Approximate values from a learned model for real and hypothetical materials:

Q: What does ML-r2SCAN give for Co2Sm2Sn (No. 15)?
A: The ΔHf is -0.32 eV atom⁻¹.

Q: What does ML-r2SCAN give for Ga10TiY2 (No. 139)?
A: The ΔHf is -0.44 eV atom⁻¹.

Task: estimate the ML-r2SCAN result for Hg12MoO17Zn6 (No. 8).
Answer: ΔHf -0.86 eV atom⁻¹

Q: What does ML-r2SCAN+rVV10 give for AgBiO2 (No. 156)?
A: The ΔHf is -0.81 eV atom⁻¹.